Surrogate-model predictions

crystal	functional	remark	result
Pnma ThSe2(100) on Pm-3m RbCaF3(110)	ML-estimated r²SCAN+rVV10	-	ideal work of separation (W_sep) 0.93 J/m2
Al3Sc(111) coating on Y2Si2O7(110) (thortveitite type)	ML-estimated r²SCAN+rVV10	this method failed a lab check: a work of adhesion's change between two substrates	separation work 1.12 J/m2
tetragonal Ga2Te5(121) with a trigonal Ta2C(10-10) overlayer	ML-estimated r²SCAN+rVV10	this method failed a lab check: work of separation	ideal work of separation (W_sep) 3.34 J/m2
CsCl-type TiRe(100) with a face-centered cubic Pb(111) overlayer	ML-estimated r²SCAN+rVV10	-	ideal work of separation (W_sep) 2.81 J/m2
cubic AgCl(110) with a zircon TbVO4(110) overlayer	ML-estimated r²SCAN+rVV10	-	ideal work of separation (W_sep) 0.56 J/m2
cubic SrTiO3(100) with a monoclinic Ba2TiO4(001) overlayer	ML-estimated r²SCAN+rVV10	-	ideal work of separation (W_sep) 1.33 J/m2
cubic PbTe(100) with an orthorhombic VB(010) overlayer	ML-estimated r²SCAN+rVV10	this method failed a lab check: work of separation	ideal work of separation (W_sep) 2.5 J/m2
Cmcm YSi(001) on P-31m BaSb2O6(10-12)	ML-estimated r²SCAN+rVV10	this method failed a lab check: work of separation	ideal work of separation (W_sep) 2.33 J/m2
F-43m HoNiSb(110) on P42/nmc ZrO2(100)	ML-estimated r²SCAN+rVV10	-	ideal work of separation (W_sep) 1.45 J/m2
P213 RhSi(100) on Pm-3m Ba3SnO(100)	ML-estimated r²SCAN+rVV10	-	ideal work of separation (W_sep) 1.78 J/m2
body-centered cubic Mo(110) with an orthorhombic Cu2GeTe3(010) overlayer	ML-estimated r²SCAN+rVV10	-	ideal work of separation (W_sep) 2.45 J/m2
cubic YB12(110) with a cubic CoSi(110) overlayer	ML-estimated r²SCAN+rVV10	-	ideal work of separation (W_sep) 3.07 J/m2
rhombohedral TlBiS2(10-11) with a trigonal CaZn2As2(10-11) overlayer	ML-estimated r²SCAN+rVV10	-	ideal work of separation (W_sep) 0.67 J/m2
Pm-3m HoTl(111) on I4/mmm Gd2BiO2(001)	ML-estimated r²SCAN+rVV10	-	ideal work of separation (W_sep) 2.29 J/m2
tetragonal LaCuOSe(101) with a tetragonal MoSi2(001) overlayer	ML-estimated r²SCAN+rVV10	this method failed a lab check: work of separation	ideal work of separation (W_sep) 1.4 J/m2
Be(0001) coating on MoN-terminated MoN(11−20) (δ-MoN type)	ML-estimated r²SCAN+rVV10	this method has passed no lab check, and failed one on pairs that react	separation work 3.27 J/m2
L12-ordered CuAu3(100) with a cubic MgAg(111) overlayer	ML-estimated r²SCAN+rVV10	-	ideal work of separation (W_sep) 2.86 J/m2
triclinic HfZrO4(001) [baddeleyite (001)] with a B2 TbZn(110) overlayer	ML-estimated r²SCAN+rVV10	this method failed a lab check: work of separation	ideal work of separation (W_sep) 2.08 J/m2
Cu3Au-type VIr3(100) with a cubic ZrMo2(111) overlayer	ML-estimated r²SCAN+rVV10	-	ideal work of separation (W_sep) 6.15 J/m2
Pm-3m VTc(100) on Fm-3m CsF(100)	ML-estimated r²SCAN+rVV10	this method failed a lab check: work of separation	ideal work of separation (W_sep) 0.74 J/m2
face-centered cubic Rh(111) with a hexagonal Ti(0001) overlayer	ML-estimated r²SCAN+rVV10	-	ideal work of separation (W_sep) 6.28 J/m2
P4/mmm MnPt(110) on Cmcm Ta3N5(001)	ML-estimated r²SCAN+rVV10	this method failed a lab check: work of separation	ideal work of separation (W_sep) 2.38 J/m2
P63/mmc AlTi4N3(0001) on I-42d CuPN2(100)	ML-estimated r²SCAN+rVV10	this method failed a lab check: work of separation	ideal work of separation (W_sep) 3.97 J/m2
Pm-3n Nb3Sn(100) on Pm-3m ScRh3(100)	ML-estimated r²SCAN+rVV10	-	ideal work of separation (W_sep) 5.35 J/m2